A fitted model's guesses for possibly hypothetical materials (not calculations).

compound	method	work per unit area to rigidly separate the interface [J m-2]
1T-TaS2/monolayer SnS	ML-r2SCAN+rVV10	0.38
TiC (100)/monolayer PtS2	ML-r2SCAN+rVV10	0.69
VN (100)/monolayer MoS2	ML-r2SCAN+rVV10	0.68
1T-TaSe2/monolayer α-In2Se3 (octahedral In down)	ML-r2SCAN+rVV10	0.26
monolayer PdSe2 on Mo(110)	ML-r2SCAN+rVV10	4.63
monolayer BiOBr on HfN(100)	ML-r2SCAN+rVV10	0.97
Re (0001)/monolayer SnS2	ML-r2SCAN+rVV10	6.51
Cu (111)/monolayer BiOCl	ML-r2SCAN+rVV10	0.41
Nb (110)/monolayer GaS	ML-r2SCAN+rVV10	4.65
Sc (0001)/monolayer α-In2Se3 (octahedral In down)	ML-r2SCAN+rVV10	6.59
monolayer SnSe on PtTe2	ML-r2SCAN+rVV10	0.39
VS2/monolayer PtSe2	ML-r2SCAN+rVV10	0.31